Learned estimates of DFT results for real and hypothetical materials (not first-principles results).

When P6/mmm TaB2(0001) on Fm-3m Cu(110), fit 2 is calculated with ML-r2SCAN+rVV10 (remark: this method failed a lab check), the work of separation is 4.20 J/m². When hexagonal Be (0001) with a cubic Rb2Se (111) overlayer is calculated with ML-r2SCAN+rVV10 (remark: this method failed a lab check), the work of separation is 0.36 J/m².